These calculated values have been blurred a little, so none is exact

monoclinic hafnium dioxide (P21/c), fluorine incorporated on the oxygen sublattice complexed with niobium incorporated on the hafnium sublattice (F_O–Nb_Hf) by approximate HSE06 -> binding energy (positive if they attract) (F_O(+1) + Nb_Hf(-1) → F_O–Nb_Hf(0)) 0.07 eV
alpha-aluminium oxide (R-3c), germanium incorporated on the aluminum sublattice complexed with an oxygen monovacancy (Ge_Al–V_O) by approximate HSE06 (remark: Ge_Al–v_O can rearrange into a lower defect) -> binding energy (positive if they attract) (Ge_Al(+1) + v_O(0) → Ge_Al–v_O(+1)) 1.97 eV